# Neural-network predictions for possibly hypothetical materials

We ran ML-r²SCAN+rVV10 with HSE06 band edges on Pb(111) on SrMoO4(112) (scheelite structure) and found that its n-type barrier height is 0.96 eV.